Surrogate-model predictions

* film of Nb (100) on Ti4O5 (100): ML-predicted r²SCAN+rVV10 work of separation 2.88 J/m²
* Aea2 Si2CN4(100) on Cmc21 BaZnF4(010): ML-predicted r²SCAN+rVV10 work of separation 0.9 J/m²
* P-3m1 PtS2(0001) on R-3m NaScO2(10-14): ML-predicted r²SCAN+rVV10 work of separation 0.44 J/m²
* film of SrMg (100) on Sr2Nb5O9 (001): ML-predicted r²SCAN+rVV10 work of separation 2.4 J/m²
* P63/mcm Y5Si3(0001) on P4/mmm FeNi(101): ML-predicted r²SCAN+rVV10 work of separation 3.1 J/m²
* Pb(001) on Mo-ended Mo3Si(001) (A15 structure): ML-predicted r²SCAN+rVV10 (remark: this method has passed no lab check, and failed one on pairs that react) work of separation 1.98 J/m²
* film of Nb3Si (100) on Ba3GeO (010): ML-predicted r²SCAN+rVV10 (remark: this method failed a lab check: work of separation) work of separation 1.54 J/m²
* film of Ta2Se3 (10-1) on Au (100): ML-predicted r²SCAN+rVV10 work of separation 0.91 J/m²
* film of GaF3 (0001) on In4Sn3O12 (001): ML-predicted r²SCAN+rVV10 work of separation 1.39 J/m²
* film of RuO2 (110) on Na4OI2 (001): ML-predicted r²SCAN+rVV10 (remark: this method failed a lab check: work of separation) work of separation 0.58 J/m²
* film of CrO2 (101) on t-ZrO2 (100): ML-predicted r²SCAN+rVV10 (remark: this method failed a lab check: work of separation) work of separation 1.87 J/m²
* film of Nb6C5 (11-1) on Ti2O (10-10): ML-predicted r²SCAN+rVV10 work of separation 4.66 J/m²